Estimated by a model fitted to DFT

surrogate HSE06 predicts that Ga on In's site next to I on O's site in bixbyite In2O3 (Ia-3) has a pairing energy (Fermi energy at the conduction band edge, > 0 is attractive) of 0.63 eV.

ML-HSE06 gives a P–Sn defect pair (P(N)–Sn(Si)) in β-silicon nitride (remark: shallow levels aren't counted) an ε(3+/2+) − Ev of 0.39 eV.